(010)-oriented mullite-type Bi₂Al₄O₉ surface by ML-r²SCAN → ΔE_ads(H₂O) at the r²SCAN level -0.83 eV
tetragonal Ra₃InSb₂O₉ [I4/mmm] by ML-r²SCAN → predicted Eg 0.00 eV
ErSb(100) (Fm3̄m)/SrTiO₃(100) (Pm3̄m) junction by ML-r2SCAN+rVV10 (remark: this method failed a lab check) → W_sep 1.20 J/m^2
amorphous SiO₂/HfO₂ stack with an oxide layer whose cations are 75% barium and 25% zirconium by ML-r²SCAN (remark: a learned potential made the glass; this method failed a lab check; the HfO2 is largely crystalline) → threshold voltage shift -1.134 V
GaAs0.625Sb0.375/Al0.0625Ga0.9375P on Al0.4375Ga0.5625P(001) by ML-HSE06+SOC (remark: this method failed a lab check) → conduction band offset (second layer relative to the first layer) 0.20 eV
Li2PdIn [F-43m], (111) surface by ML-PBEsol → surface energy σ 0.82 J/m^2
monoclinic Hf₄Pd₃P₈ [P2] by ML-r²SCAN → compression modulus 140 GPa
orthorhombic potassium orthotungstate (K₂WO₄) [Pnma] by ML-DD-RSH-CAM with spin-orbit coupling → predicted Eg 9.08 eV
tetragonal aluminium (Al) [I4/mmm], dilute Co dopant by ML-r²SCAN → heat of solution with respect to the pure elemental solute -0.51 eV
orthorhombic HfCuIrZn [Pmm2] by ML-r²SCAN → ΔHf -0.49 eV atom⁻¹
monoclinic Bi₂SiSe₅ [C2/m] by ML-r2SCAN+rVV10 → electron band mass 0.31 mₑ
SrBi₂Ta₂O₉(100) (Cmc2₁)/SiC(110) (F4̄3m) interface by ML-r2SCAN+rVV10 with HSE06 band edges → valence band offset (film relative to the substrate) -1.46 eV